KBaPdTaO6 (space group P63mc), (11-21) surface | ML-r2SCAN meta-GGA | ionization potential (IP) 5.60 eV
NiCrTe4 (space group P2/m) | ML-r2SCAN+rVV10 | ωp 3.38 eV
monoclinic Ca2ScVO6 (space group P2_1/c) | ML-r2SCAN meta-GGA (remark: without LO-TO splitting) | highest phonon wavenumber at q = 0 (without LO–TO splitting) 791 cm⁻¹
glassy Ge31Al20S37Se12 | ML-r2SCAN+D3 (remark: a learned potential made the glass) | estimated gap without tail states 1.89 eV
rhombohedral LaZr4S8 (space group R-3m), (10-14) surface plane | ML-r2SCAN meta-GGA | γ_surf 0.51 J/m²
ScPt on β-Ga2O3(001) | ML-r2SCAN with HSE06 band edges (remark: this method failed a lab check) | Schottky barrier to the conduction band -0.08 eV
cubic GdPd6Sn (space group Fm-3m), (100) surface plane | ML-r2SCAN meta-GGA | work function φ 4.14 eV
orthorhombic LaCrGaBO6 (space group Cmc2_1), at T = 300 K | ML-r2SCAN+U | isotopically pure lattice thermal conductivity 5.8 W m⁻¹ K⁻¹
cubic Ga8As7N (space group F-43m) | ML-r2SCAN meta-GGA | bulk modulus K 78 GPa
LaTe2S (2L) | ML-r2SCAN+rVV10 (remark: this method failed a lab check) | interfacial work of separation 0.381 J/m²
trigonal Tl2Se (space group P-3m1), (01-12) surface plane | ML-r2SCAN+rVV10 | work function φ 3.62 eV
hexagonal CsPaAs2 (space group P6_3/mmc), (30-31) surface plane | ML-r2SCAN+rVV10 | γ_surf 0.66 J/m²